Surrogate-model predictions

ML-HSE gives Mg on C's site next to vanadium (V, which isn't a vacancy) on Si's site in 4H-SiC in P63mc a binding energy E<sub>b</sub> (Mg<sub>C</sub> (q = 0) + vanadium<sub>Si</sub> (q = 0) -> (Mg<sub>C</sub>–vanadium<sub>Si</sub>) (q = 0), energy released on pairing) of 1.84 eV.
ML-predicted HSE predicts that S on O's site next to Y on Hf's site in monoclinic HfO2 in P21/c has a binding energy E<sub>b</sub> (n-type limit, E<sub>F</sub> = E<sub>c</sub>, energy released on pairing) of 0.11 eV.